KGaGeAs2 possesses an ML-estimated energy gap of 1.14 electron-volts.
Here, AgSbGa0.08In1.92Te2 has an ML-estimated band gap of 0.98 electron volts.
Sample: Cl9 Ir2 N1 Zn3. Known ML-estimated bandgap: 3.0 eV.
// Bi2LaNiO6: ML-estimated energy gap is 2.0 electronvolts